ML estimates for known or invented materials

According to ML-r2SCAN, Ba3ZrSnO6 (C2/m) has a hole mass of 1.1 m₀.

At the ML-r²SCAN+rVV10 level, Mg8As4OF2 (I4/mmm) shows a hole mass of 0.7 m₀.

At the ML-r²SCAN, without spin-orbit coupling, averaged at 300 K, over all directions level, Cs2Rb2P2O7 (C2/m) shows a ⟨mh*⟩ of 12 m₀.

At the ML-r²SCAN+U+rVV10 level, Tl2Fe2Bi2SbCl15 (P-1) shows a hole mass of 13 m₀.

At the ML-r²SCAN+rVV10 level, CuGe6H15C6N3O5 (P-1) shows a hole mass of 12 m₀.

At the ML-r²SCAN+U level, Fr2MnF4 (I4/mmm) shows a hole mass of 28 m₀.

According to ML-r2SCAN, Ca2InRuO6 (C2/m) has a hole mass of 3.0 m₀.

At the ML-r²SCAN+rVV10 level, C30H28N6NiO4S2 (P-1) shows a hole mass of 13 m₀.